Ir(111) on AlPO4(10−12) (berlinite structure) by ML-r2SCAN+rVV10 with HSE06 band edges → Schottky barrier Φn 3.35 eV
Mn4SbS4 (#82) by ML-r²SCAN → bulk modulus 38.0 GPa